Machine-learning estimates, not calculations

surrogate r2SCAN+rVV10 gives VIr3(111)/ScSe(100) an interface separation energy of 2.52 J m⁻².
surrogate r2SCAN+rVV10 predicts that FeSn(0001)/TaNi2(110) has an interface separation energy of 3.97 J m⁻².
surrogate r2SCAN+rVV10 gives Ti5Al2C3(0001)/Pd3Sn(110) an interface separation energy of 4.26 J m⁻².
surrogate r2SCAN+rVV10 gives Au(111)/Bi2Ir2O7(111) an interface separation energy of 1.39 J m⁻².
surrogate r2SCAN+rVV10 gives perovskite CaSnO3(001)/Si3Ge(112) [diamond structure (110)] an interface separation energy of 2.55 J m⁻².
surrogate r2SCAN+rVV10 predicts that Ga2Te5(100)/TlBiS2(0001) has an interface separation energy of 0.24 J m⁻².
surrogate r2SCAN+rVV10 gives AuSn4(010)/Mg2Si(110) (remark: this method failed a lab check: work of separation) an interface separation energy of 1.1 J m⁻².
surrogate r2SCAN+rVV10 predicts that WN(0001)/hexagonal CdS(0001)A (remark: this method failed a lab check: work of separation) has an interface separation energy of 2.55 J m⁻².
surrogate r2SCAN+rVV10 predicts that LaPt2(111)/Be2C(111) (remark: this method failed a lab check: work of separation) has an interface separation energy of 2.01 J m⁻².
surrogate r2SCAN+rVV10 predicts that R-3m KLaTe2(01-12) on R-3m KNdS2(0001) has an interface separation energy of 0.25 J m⁻².
surrogate r2SCAN+rVV10 gives hexagonal NbN(10-10)/MgSiAs2(100) (remark: this method failed a lab check: work of separation) an interface separation energy of 1.03 J m⁻².
surrogate r2SCAN+rVV10 predicts that MgF2(110)/ZnIn2Te4(100) has an interface separation energy of 0.17 J m⁻².
surrogate r2SCAN+rVV10 predicts that BaCu2O2(001)/Sr2Ta2O7(010) has an interface separation energy of 0.9 J m⁻².
surrogate r2SCAN+rVV10 gives R-3m ScAlCO(01-12) on Fm-3m CdO(100) an interface separation energy of 1.99 J m⁻².
surrogate r2SCAN+rVV10 predicts that YPt2(111)/CoSi2(110) has an interface separation energy of 3.45 J m⁻².
surrogate r2SCAN+rVV10 predicts that FePt(001)/tetragonal ZrO2(001) (remark: this method failed a lab check: work of separation) has an interface separation energy of 1.97 J m⁻².
surrogate r2SCAN+rVV10 predicts that Fe(110)/AlGaAs2(100) [zincblende (110)] (remark: this method failed a lab check: work of separation) has an interface separation energy of 2.45 J m⁻².
surrogate r2SCAN+rVV10 predicts that NbGa3(001)/PtSe2(0001) has an interface separation energy of 1.18 J m⁻².
surrogate r2SCAN+rVV10 predicts that Ni3B(010)/ZnGeN2(100) (remark: this method failed a lab check: work of separation) has an interface separation energy of 2.85 J m⁻².
surrogate r2SCAN+rVV10 predicts that Pnnm Zr2Se(010) on Pna21 ZnCl2(100) (remark: this method failed a lab check: work of separation) has an interface separation energy of 1.61 J m⁻².
surrogate r2SCAN+rVV10 predicts that NbGe2(10-11)/Sb(0001) has an interface separation energy of 1.05 J m⁻².
surrogate r2SCAN+rVV10 predicts that KF(100)/rhombohedral LaAlO3(11-20) has an interface separation energy of 0.53 J m⁻².
surrogate r2SCAN+rVV10 gives MgF2(100)/Mg2Si(110) an interface separation energy of 1.14 J m⁻².
surrogate r2SCAN+rVV10 gives ScRh3(100)/CaI2(0001) (remark: this method failed a lab check: work of separation) an interface separation energy of 0.63 J m⁻².
surrogate r2SCAN+rVV10 predicts that BaNiO3(10-10)/Nb2O5(100) has an interface separation energy of 0.85 J m⁻².
surrogate r2SCAN+rVV10 predicts that SiS2(110)/K3OI(100) has an interface separation energy of 0.44 J m⁻².
surrogate r2SCAN+rVV10 gives Sr3V2O8(0001)/Zn2PN3(100) an interface separation energy of 1.01 J m⁻².
surrogate r2SCAN+rVV10 predicts that TaGe2(0001)/CsCuO(110) (remark: this method failed a lab check: work of separation) has an interface separation energy of 0.5 J m⁻².
surrogate r2SCAN+rVV10 gives IrGe(101)/Nb2B3(010) an interface separation energy of 4.26 J m⁻².
surrogate r2SCAN+rVV10 predicts that Co(0001) on top of Ta-terminated 211 MAX-type Ta2AlC(0001) (remark: this method has passed no lab check, and failed one on pairs that react) has a work of interfacial separation per unit area of 5.2 J m⁻².
surrogate r2SCAN+rVV10 predicts that TaB2(10-12)/LaMg2(100) has an interface separation energy of 3.44 J m⁻².
surrogate r2SCAN+rVV10 gives V2AlC(0001)/TeO2(101) (remark: this method failed a lab check: work of separation) an interface separation energy of 4.81 J m⁻².